{"compound": "YPd6Al", "space_group": "P4/mmm", "method": "ML-r2SCAN meta-GGA", "plasma energy ħω_p [eV]": 4.01}
{"compound": "Y3Ag2Ge6Rh", "space_group": "Cmmm", "method": "ML-r2SCAN meta-GGA", "plasma energy ħω_p [eV]": 3.69}
{"compound": "Cs3La4Lu3Sb6Au8", "space_group": "C2/m", "method": "ML-r2SCAN meta-GGA", "plasma energy ħω_p [eV]": 1.80}
{"compound": "Ca15Hf2Al7Fe2", "space_group": "Cmc21", "method": "ML-r2SCAN meta-GGA", "plasma energy ħω_p [eV]": 1.38}
{"compound": "Sr6La6Zn4Co3", "space_group": "Pm", "method": "ML-r2SCAN meta-GGA", "plasma energy ħω_p [eV]": 1.39}
{"compound": "AgAuTe2", "space_group": "P4/mmm", "method": "ML-r2SCAN meta-GGA", "plasma energy ħω_p [eV]": 6.74}
{"compound": "Mo2N", "space_group": "C2/m", "method": "ML-r2SCAN meta-GGA", "plasma energy ħω_p [eV]": 4.55}
{"compound": "KAmSe2", "space_group": "R-3m", "method": "ML-r2SCAN+rVV10", "plasma energy ħω_p [eV]": 1.41}